Estimates, from a fitted model

Columns: ML-estimated transverse sound velocity [km/s]; ML-estimated enthalpy of formation from the elements [eV/atom]; ML-estimated Debye temperature [K]; ML-estimated volume per atom [Å³]; ML-estimated melting point [K]
LuRu0.88Ir0.12Sb: 2.31 -0.78 258 20 1929
Cr0.5Zr0.5: 2.26 -0.04 298 17.4 1784
CuBiNO: 2.01 -0.24 242 14.7 1069
Sr(HO)2: 2.54 -2.01 337 12.0 1016
Cu2Ga0.02Ge0.98Se3: 2.06 -0.30 245 22 976
Zn2Al0.06Sn0.94Se3: 1.96 -0.64 221 25 1144
Ag2S0.93Se0.07: 1.13 -0.12 146 19.3 1036